Estimates, from a fitted model

Columns: ML-estimated point of fusion [K]; ML-estimated tensile modulus [GPa]; ML-estimated volume per atom [Å³]; ML-estimated highest optical phonon frequency [THz]
Ba2ZnAlN3 [#123] 1400 104 17.30 21.8
Na2Se5 580 23.4 26.5 7.57
Cs2Lu4GeO9 1900 127 15.73 22.7
Ca5Rh3 1100 53 24.5 6.67
Zn3(CrO3)2 2100 183 10.43 19.5
LiPbI3 (lithium lead iodide) 660 20.0 35.8 6.05
Ru3C7 [#229] 1800 364 9.27 32.6
EuGe2Ir2 1800 141 18.23 8.10
BiBr6Rb3 810 15.5 38.7 4.94
Na2Be3Sn2O8 1600 166 10.52 26.9
KMg9Bi8 860 33.8 29.8 7.01
YbYO3 [#62] 2600 197 13.46 18.8
CeTi2 1300 54 22.6 7.49
Bi2Ni3STe 990 56 19.76 9.85
Cl6K3La 940 20.8 32.2 7.42
Ba2PdF8 980 49.7 15.78 18.0